# ML estimates for possibly hypothetical materials (not calculations)

InxGa1−xAs (x = 0.5625)–Al0.8125Ga0.1875As0.0625Sb0.9375 heterointerface, (110) orientation, at the in-plane lattice constant of Al0.6875Ga0.3125Sb | ML-HSE06 + spin-orbit coupling | predicted band gap of Al0.8125Ga0.1875As0.0625Sb0.9375: 1.43 eV
InxAl1−xP (x = 0.625)–In0.5625Al0.4375As0.1875P0.8125 heterointerface, (001) orientation, at the in-plane lattice constant of GaAs | ML-HSE06 + spin-orbit coupling | predicted band gap of In0.5625Al0.4375As0.1875P0.8125: 2.08 eV
InxGa1−xAs (x = 0.5)–InxAl1−xP (x = 0.75) heterointerface, (001) orientation, at the in-plane lattice constant of InP | ML-HSE06 + spin-orbit coupling | predicted band gap of In0.75Al0.25P: 1.76 eV
In0.75Al0.1875Ga0.0625P–In0.8125Ga0.1875As0.5P0.5 heterointerface, (001) orientation, at the in-plane lattice constant of InP | ML-HSE06 + spin-orbit coupling | predicted band gap of In0.8125Ga0.1875As0.5P0.5: 0.92 eV